Estimates, from a fitted model

For each compound: ML-estimated static dielectric constant; ML-estimated atomic volume [Å³]; ML-estimated formation enthalpy [eV/atom]
YSiTaO6 (Pbcn, #60), 17.4 11.88 -3.41
GdSb3O9 (Cc), 13.7 12.52 -2.07
S11Tb2Te4 (C2/c, #15), 18.4 24.9 -0.66
Eu3.9Zn0.1Bi2.6, 20.5 36.1 -1.10
Nb4Ca5S15, 24.3 21.5 -1.57
Nb2Zr2Pb4O13, 208 14.13 -2.50
IN, 6.3 27.8 0.57
TiLaS3, 21.9 20.7 -2.02
SrTaB0.06N0.94O2, 73 13.04 -2.63
ordered Hf0.75Zr0.25O2, 21.4 11.49 -3.87
Li0.99Pt0.01BC, 15.8 7.84 -0.47
WSr3Br2O5, 9.1 19.34 -2.80
Tl3AsTe3, 30.8 32.5 -0.22
Na6Hf2O7, 10.5 13.56 -2.64
O6PbSiTe, 19.9 13.10 -1.85
GeNNa, 10.6 14.77 -0.30
ErSr4B3O10, 10.5 13.47 -3.25
La2Ti2SiS9, 20.6 21.7 -1.71
RbMn2F5, 7.5 15.22 -2.98
Lu3NdSr4O10, 19.2 15.56 -3.50
Ca3NaSb3I2O13, 11.4 14.63 -2.05
TaGeGaO6, 21.0 10.70 -2.45
CsI0.2Cl0.8, 6.7 38.2 -2.20
Sn4K5Ge3Br19, 16.0 33.5 -1.15
HNaO5SeZn, 7.8 11.56 -1.39
Ti2BiNaS6 (R3c, #161), 58 21.2 -1.14
SrAsNO2, 9.9 15.09 -1.75
BiCsNCl3O3, 10.1 23.4 -1.03
SnRb2F4, 10.2 20.9 -2.71
Er0.99Ca0.01MgO3, 16.1 11.34 -3.38
WMoBiNaO8, 25.8 13.52 -1.95
C0.9975O0.0025, 5.6 5.71 -0.05